Surrogate-model predictions for known or invented materials:

With ML-r²SCAN+rVV10, we obtain for BaCdSbCl [R3m, no. 160] an effective mass of holes in the c direction of 8.2 m_e.

With ML-r²SCAN+SOC, we obtain for BiMnS2Cl [C2/m, no. 12] a spin-orbit-induced spin splitting in the conduction band of 0.0 meV.

Calculations on Tl6SrBr8 [Fm-3m, no. 225] with ML-r²SCAN+rVV10 yield a magnetization M of 0.000 μ_B/atom.

Calculations on BaPtAu2Zn2 [P-3m1] with ML-DFT (r2SCAN) yield an absorption cross section per unit volume of a small sphere in water from 400 to 700 nm of 21.0 μm²/μm³.

Calculations on Li2CdPtO4 [P2/m, no. 10] with ML-r²SCAN+SOC yield a spin-splitting parameter α of the conduction band of 0.0000 eV Å.

Calculations on Rb2CeAc2S6 [I41/amd, no. 141] with ML-DFT (r2SCAN) yield a r2SCAN gap without SOC of 1.32 eV.

With ML-DFT (r2SCAN), we obtain for NaYMgWO6 [P21] (at 300 K) a κph ∥ c of 4.3 W/mK.

With ML-DFT (r2SCAN), we obtain for Y12Sc3Ga2Cu10Ge [Im-3, no. 204] a longitudinal sound velocity of 4.55 km/s.